Estimates, from a fitted model

V6HoGe6 / ML-estimated C12 / 80 GPa